A fitted model's guesses.

When Cs2GeP4O13 (P1, no. 1) is calculated with ML-r²SCAN, the hole Fröhlich coupling constant is 15.